Machine-learning estimates, not calculations

ML-predicted HSE06 run on corundum (Al2O3), Cu interstitial beside a Cl atom occupying an O site finished: binding energy (positive if they attract) (between neutral defects) = 2.62 eV
ML-predicted r2SCAN run on SiC (F-43m), interstitial Nb diffusion, 3C, charge +5 finished: migration energy = 3.49 eV
ML-HSE06 run on monoclinic HfO2, complex of a S_O substitution and yttrium in place of one hafnium atom finished: binding energy (positive if they attract) (S_O(+2) + Y_Hf(-1) → S_O–Y_Hf(+1)) = 0.74 eV